Rough figures, taken from calculations and perturbed at random.

In the approximate r²SCAN description of migration of the In interstitial in θ-aluminium oxide (No. 12, 3+ charge state) (remark: The r2SCAN search in the smaller supercell gave a path whose top lies 0.5 eV above this path's highest saddle in that same cell; In r2SCAN a form with the displaced host atom further from the guest, or the host further rearranged, lies up to 0.5 eV below the lowest compact form; The r2SCAN search in 100 sites also met a path whose top is at only about 0.8 eV), the upper bound to the energy barrier for 2D migration in the (2 0 -1) plane is 1.9 eV.
Note that the approximate PBE0 binding energy Eb for N_O• + Hᵢ• ⇌ (N_O–Hᵢ)•• (> 0 is attractive) for the N–H complex (N_O–Hᵢ) in tetragonal rutile stannic oxide is 0.3 eV.
Approximate r²SCAN energy of segregation to the interface from within InP for a substitutional N impurity (As or P site) at the In₀.₅Ga₀.₅As/InP(001) interface (0.72×10¹⁴ atoms/cm²): about -0.03 eV.
With the approximate r2SCAN (Ansatz, on a learned potential's structure, mesh ang: 45) functional, the energy of segregation per defect for a Σ13(510) grain boundary in Mo with its roomy atom taken out and its tight atom taken out works out to about -2.99 eV.
If you need the three-dimensional migration energy for migration of the He interstitial in anatase titania (No. 141, neutral charge state), approximate r²SCAN gives 0.1 eV.
The approximate r2SCAN+rVV10 with HSE06 band edges result for the Schottky barrier height for electrons of the orthorhombic perovskite-structured LaScO₃(100)/Pb(001) interface is about 2.1 eV.
For the upper bound to the energy barrier for 2D migration in the (1 0 0) plane for migration of the S interstitial in orthorhombic disilicon dinitride oxide (No. 36, 2- charge state), the approximate r²SCAN value is 3.38 eV.
The binding energy Eb for neutral pair from neutral constituents (> 0 is attractive) for the S–Sn complex (S_O–Sn_Si) in alpha-quartz silicon dioxide, according to approximate HSE, is about 0.99 eV.
Property: binding energy Eb for N_O•••• + P_Si• ⇌ (N_O–P_Si)••••• (> 0 is attractive); system: N on O's site next to P on Si's site in HfSiO4 (I41/amd) (remark: N_O–P_Si(+5) may not be converged); approximate PBE0 value: -0.90 eV.
We consider migration of the Ru interstitial in diamond-cubic carbon (No. 227, neutral charge state, unpaired electrons: 2) (remark: If the spin changes on the way, to 0 unpaired electrons, the barrier in r2SCAN could be as low as 4.01 eV; If the spin changes on the way, to 0 unpaired electrons, the barrier in HSE06 could be as low as 3.85 eV), for which the approximate HSE three-dimensional migration energy is about 4.37 eV.
Estimated 2D migration barrier in the (0 0 1) plane for migration of the vanadium interstitial in 4H-silicon carbide (No. 186, 2+ charge state, unpaired electrons: 3) (approximate HSE): 3.3 eV.
Next is Ru migration by the vacancy mechanism in Pt (Fm-3m, fcc, on Pt's site, paired with a vacancy of Pt) (remark: The final single points moved r2SCAN's barrier by -0.27 eV, so it depends on the k-points, or on which electronic state a run finds), where approximate r²SCAN puts the diffusivity activation energy EA at 2.6 eV.
Q: What is the approximate r²SCAN energy of segregation to the interface from within InP for C in place of As or P at the interface of In0.5Ga0.5As on InP(001) (0.72×10¹⁴ per cm²)? A: -0.3 eV.
With the approximate r²SCAN functional, the impurity-induced band-offset change (Ge minus Si) for interstitial O at the Ge/Si(001) interface (1.69×10¹⁴ atoms/cm²) (remark: a nearly equal site gives another shift) works out to 0.03 eV.
